Surrogate-model predictions

crystal & symmetry & case & method & binding energy (positive if they attract) (F_C(+1) + P_Si(+1) + 2 e⁻ → F_C–P_Si(0)) [eV] \\
\hline
3C-SiC & F$\bar{4}$3m & (P$_\text{Si}$–F$_\text{C}$) defect complex & surrogate HSE & 0.8 \\